Estimated by a model fitted to DFT

Calculations on rhombohedral CaSnF₆(011̄2)/orthorhombic Zn₂SnO₄(101) [spinel (111)] with ML-estimated r²SCAN+rVV10 yield a work of separation per unit area of 0.64 J/m².
With ML-estimated r²SCAN+rVV10, we obtain for cubic Cs₂GeF₆(110)/rhombohedral RbLuSe₂(101̄4) a work of separation per unit area of 0.3 J/m².
With ML-estimated r²SCAN+rVV10, we obtain for cubic YH₂(111)/trigonal Er₂O₂Se(0001) (remark: this method failed a lab check: work of separation) a work of separation per unit area of 2.04 J/m².
With ML-estimated r²SCAN+rVV10, we obtain for tetragonal TiAlN₂(110) [rock salt (100)]/tetragonal Ta₂Ni(110) a work of separation per unit area of 3.15 J/m².
Calculations on cubic YPt₃(100)/cubic Ag₂O(100) with ML-estimated r²SCAN+rVV10 (remark: this method failed a lab check: work of separation) yield a work of separation per unit area of 3.19 J/m².
With ML-estimated r²SCAN+rVV10, we obtain for Imm2 Cu2SnTe3(101) on Pm-3m LuMg(100) a work of separation per unit area of 2.57 J/m².
With ML-estimated r²SCAN+rVV10, we obtain for Ag(111) deposited on B-terminated ScB₂(0001) (aluminium diboride type) (remark: this method has passed no lab check, and failed one on pairs that react) an interface separation energy of 2.86 J/m².
With ML-estimated r²SCAN+rVV10, we obtain for hexagonal Ti(0001)/orthorhombic CaCl₂(110) (remark: this method failed a lab check: work of separation) a work of separation per unit area of 0.84 J/m².